Surrogate-model predictions for possibly hypothetical materials (not calculations).

When a film of YPb2 on ZnTe(001) is calculated with ML-r²SCAN, the interface energy E_int is -0.4 J m⁻².
When TaB on ZnSe(110) is calculated with ML-r²SCAN, the interface energy E_int is 2.0 J m⁻².